Machine-learning estimates, not calculations

Formula	Case	Theory	Remark	Transition level above valence band (0/-1) [eV]
baddeleyite-type HfO2	Ag on Hf's site next to interstitial Na	surrogate HSE06	shallow levels aren't counted	1.43